compound  symmetry  functional  longitudinal sound speed [km/s]
Y2Ru2Au  Immm  ML-DFT-r2SCAN  4.27
AuZnAl4  P4/mmm  ML-DFT-r2SCAN  5.36
Ni2AuZn3  P4/mmm  ML-DFT-r2SCAN  4.37
Y5Se4S  I4/mmm  ML-r2SCAN+rVV10  4.94
potassium phosphate tribasic (K3PO4)  I-42m  ML-DFT-r2SCAN  4.90
Mg4Cd2InPdSe8  Cm  ML-r2SCAN+rVV10  3.84
N4ZnC2P  P-6m2  ML-DFT-r2SCAN  6.04
CuBiTe2  R-3m  ML-r2SCAN+rVV10  3.24
Ca3Co3P5  P-1  ML-DFT-r2SCAN  6.30
B2Po2O7  C2/m  ML-DFT-r2SCAN  5.14
La8Ir2Pt3  C2/m  ML-DFT-r2SCAN  2.79
Y21Be6Al9Zn10Cr3Si2  P4/mmm  ML-DFT-r2SCAN  5.38
BaPt6Ga4  P-6m2  ML-DFT-r2SCAN  3.96
Y4Ni3Ir  I4/mcm  ML-DFT-r2SCAN  4.09
Cu5PdW2  I4/mmm  ML-DFT-r2SCAN  4.84
BaEu2ZrZnAs4  P4mm  ML-r2SCAN+rVV10  3.81
Pt2GaSi  Pmmn  ML-DFT-r2SCAN  4.33
DyCuO3  Pnma  ML-DFT-r2SCAN  5.44
Sr7Zr(BSe3)6  R-3  ML-DFT-r2SCAN  3.49
perovskite SnCdO3  -  ML-DFT-r2SCAN  6.29
Rb2BaCr2O8  Pbam  ML-DFT-r2SCAN  3.71
SrBRhMoO6  Pc  ML-r2SCAN+U  6.71
Mn2Ir5Pd3Au5  C2/m  ML-DFT-r2SCAN  4.10
Ti2GeIr3  Cmmm  ML-DFT-r2SCAN  5.12
Ta6Zr7  P-31m  ML-DFT-r2SCAN  4.16
Hf15ZnCu14Ir21Pd  Cm  ML-DFT-r2SCAN  4.50
Sc2NiAs2  P-421m  ML-DFT-r2SCAN  5.80
Cr3Fe4OsO16  P6_3  ML-r2SCAN+U  7.45
Sc6As2S3  C2/m  ML-DFT-r2SCAN  6.39
ScRh6Ge4  P-6m2  ML-DFT-r2SCAN  5.62
LaMgPdGa2  Imm2  ML-DFT-r2SCAN  4.32
Mg14NbBi  P-6m2  ML-DFT-r2SCAN  4.93